1. CeCrTe3 [Cmc21, No. 36]: ML-DFT (r2SCAN) formation enthalpy -1.04 eV atom⁻¹
2. Be2Ge2AsP3 [C2, No. 5], Vac_{As} center: ML-r2SCAN with HSE06 band edges (remark: further charges may be stable) (0/+) defect level above the top of the valence band 0.45 eV